| crystal | space group | method | ε_s |
|---|---|---|---|
| Al2GaAs3 | #156 | ML-r2SCANh | 10.7 |
| Hg2MgO2Cl2 | #127 | ML-r2SCAN | 12.2 |